Machine-learning estimates, not calculations

cubic GaAs(111)A covered by hexagonal Be(10-11) by estimated r2SCAN+rVV10 (remark: this method failed a lab check: work of separation) → work of separation 1.23 J/m²
tetragonal Ba2HfS4(110) covered by cubic Pd(111) by estimated r2SCAN+rVV10 (remark: this method failed a lab check: work of separation) → work of separation 1.69 J/m²
hexagonal ScAl3C3(0001) covered by cubic AlAs(100) by estimated r2SCAN+rVV10 → work of separation 2.81 J/m²
Cmcm ZrSi2(010) on P21/m Ta2Se3(10-1) by estimated r2SCAN+rVV10 → work of separation 1.79 J/m²
tetragonal HgI2(001) covered by rhombohedral LaCuO3(01-12) by estimated r2SCAN+rVV10 (remark: this method failed a lab check: work of separation) → work of separation 0.47 J/m²
Pm-3m LaSn3(110) on C2/c CaAl4O7(11-1) by estimated r2SCAN+rVV10 (remark: this method failed a lab check: work of separation) → work of separation 1.4 J/m²
orthorhombic Ag3Sn(100) covered by tetragonal CuAl2(101) by estimated r2SCAN+rVV10 → work of separation 1.87 J/m²
cubic CoGa(110) covered by orthorhombic Hf3AlN(001) by estimated r2SCAN+rVV10 → work of separation 3.28 J/m²
I4/mmm NbPd3(001) on P-43m Cu3TaS4(110) by estimated r2SCAN+rVV10 (remark: this method failed a lab check: work of separation) → work of separation 2.04 J/m²
F-43m CuBr(100) on P-43m Cu3TaSe4(100) by estimated r2SCAN+rVV10 → work of separation 0.74 J/m²
cubic Al(110) covered by monoclinic Pd7Se2(001) by estimated r2SCAN+rVV10 → work of separation 3.8 J/m²
Pm-3m NdZn(110) on Pm-3m TiRe(111) by estimated r2SCAN+rVV10 → work of separation 3.55 J/m²